{"compound": "Ba2I2O2Zn", "space_group": "Cmce, no. 64", "method": "ML-r2SCAN meta-GGA", "Young's modulus [GPa]": 44}
{"compound": "As2LaNi3", "space_group": "C2/m, no. 12", "method": "ML-r2SCAN meta-GGA", "Young's modulus [GPa]": 120}
{"compound": "Al4Ba2Ga3Sb", "space_group": "P-4m2, no. 115", "method": "ML-r2SCAN meta-GGA", "Young's modulus [GPa]": 84}
{"compound": "B2Ir5Re3", "space_group": "P4/mbm, no. 127", "method": "ML-DFT (PBEsol)", "Young's modulus [GPa]": 515}